# Output of a DFT surrogate for materials that may not exist

- film of P-3m1 Ta2C(0001) on Pbcn W2C(111): ML-r²SCAN+rVV10 (remark: this method failed a lab check) work of separation per unit area 5.28 J/m^2
- film of Cmcm Sr2Ta2O7(010) on I4_1/amd TiO2(112): ML-r²SCAN+rVV10 (remark: this method failed a lab check) work of separation per unit area 0.71 J/m^2
- film of I-42d AgAlSe2(101) on Pnma LaAsTe(100): ML-r²SCAN+rVV10 (remark: this method failed a lab check) work of separation per unit area 0.85 J/m^2
- film of P4/nmm ThOS(001) on Fd-3m ZnGa2O4(111), lattice match 2: ML-r²SCAN+rVV10 (remark: this method failed a lab check) work of separation per unit area 1.39 J/m^2
- film of Pmmn RuB2(110) on P6_3mc GaN(10-10): ML-r²SCAN+rVV10 (remark: this method failed a lab check) work of separation per unit area 2.40 J/m^2
- film of Pnma BaH2(100) on I23 Bi12SiO20(110): ML-r²SCAN+rVV10 (remark: this method failed a lab check) work of separation per unit area 1.10 J/m^2
- film of R-3 MgPSe3(0001) on F-43m SiGe(110): ML-r²SCAN+rVV10 (remark: this method failed a lab check) work of separation per unit area 0.29 J/m^2
- film of F-43m GaN(110) on Pm-3m CsCl(110): ML-r²SCAN+rVV10 (remark: this method failed a lab check) work of separation per unit area 0.54 J/m^2
- film of Pa-3 PdSb2(100) on Fm-3m NaF(100): ML-r²SCAN+rVV10 (remark: this method failed a lab check) work of separation per unit area 0.25 J/m^2
- film of R-3m LaCuO2(01-12) on P6_3/mcm Ti5Si3(10-10): ML-r²SCAN+rVV10 (remark: this method failed a lab check) work of separation per unit area 2.65 J/m^2
- film of F-43m AlP(110) on R-3m NaYS2(0001): ML-r²SCAN+rVV10 (remark: this method failed a lab check) work of separation per unit area 0.24 J/m^2
- film of P6_3/mmc Co(10-10) on R-3m GeSb2Te4(0001): ML-r²SCAN+rVV10 (remark: this method failed a lab check) work of separation per unit area 1.63 J/m^2
- Im-3m W(100) on P212121 Ag2GeO3(001): ML-r²SCAN+rVV10 (remark: this method failed a lab check) work of separation per unit area 3.98 J/m^2
- film of Fd-3m SrPd2(111) on F-43m BeSe(111)A: ML-r²SCAN+rVV10 (remark: this method failed a lab check) work of separation per unit area 1.48 J/m^2
- film of R-3m RbLaSe2(0001) on Pca2_1 HfO2(100): ML-r²SCAN+rVV10 (remark: this method failed a lab check) work of separation per unit area 0.20 J/m^2
- film of I-42d MgSiAs2(001) on Aea2 Si2CN4(100): ML-r²SCAN+rVV10 (remark: this method failed a lab check) work of separation per unit area 1.27 J/m^2
- P-3m1 Co2AlSi2(11-20) on Fm-3m BaO(100): ML-r²SCAN+rVV10 (remark: this method failed a lab check) work of separation per unit area 0.98 J/m^2
- Immm K2PtS2(011) on P63/mmc MoSe2(0001): ML-r²SCAN+rVV10 (remark: this method failed a lab check) work of separation per unit area 0.35 J/m^2
- Pnma NiSi(001) on Cmc21 Si2N2O(100): ML-r²SCAN+rVV10 (remark: this method failed a lab check) work of separation per unit area 2.78 J/m^2
- film of Pnnm RuAs2(001) on Fm-3m La(100): ML-r²SCAN+rVV10 (remark: this method failed a lab check) work of separation per unit area 3.38 J/m^2
- film of P-3m1 Sn2Sb2Te5(0001) on Fm-3m PbSe(110): ML-r²SCAN+rVV10 (remark: this method failed a lab check) work of separation per unit area 0.37 J/m^2
- film of P-6m2 NbN(10-10) on I4/m Ti4O5(001): ML-r²SCAN+rVV10 (remark: this method failed a lab check) work of separation per unit area 3.20 J/m^2
- film of F-43m ZnTe(110) on Pmmn Cu3Al(001): ML-r²SCAN+rVV10 (remark: this method failed a lab check) work of separation per unit area 1.11 J/m^2
- film of P-3m1 CaI2(0001) on P4_2/nmc ZrO2(101): ML-r²SCAN+rVV10 (remark: this method failed a lab check) work of separation per unit area 0.27 J/m^2
- film of P-3m1 Pr2O3(01-11) on Fm-3m NaF(100): ML-r²SCAN+rVV10 (remark: this method failed a lab check) work of separation per unit area 0.55 J/m^2
- film of P-3m1 HfS2(0001) on R3m GeTe(11-20): ML-r²SCAN+rVV10 (remark: this method failed a lab check) work of separation per unit area 0.25 J/m^2
- film of Pm-3m VIr3(110) on Fm-3m CaF2(110), lattice match 2: ML-r²SCAN+rVV10 (remark: this method failed a lab check) work of separation per unit area 1.26 J/m^2
- P-3m1 Ta2C(0001) on Cmcm ScSi(111): ML-r²SCAN+rVV10 (remark: this method failed a lab check) work of separation per unit area 3.99 J/m^2
- film of R-3m Bi(01-12) on P6_3/mmc PtSn(10-10): ML-r²SCAN+rVV10 (remark: this method failed a lab check) work of separation per unit area 1.03 J/m^2
- film of Pm-3m CsCl(110) on Fm-3m Rb2TeCl6(110): ML-r²SCAN+rVV10 (remark: this method failed a lab check) work of separation per unit area 0.26 J/m^2
- Cmmm Nb5B6(010) on Cmcm LaRh(001): ML-r²SCAN+rVV10 (remark: this method failed a lab check) work of separation per unit area 3.38 J/m^2
- film of Fm-3m ZrO2(111) on I4/mmm Ca4As2O(001): ML-r²SCAN+rVV10 (remark: this method failed a lab check) work of separation per unit area 0.73 J/m^2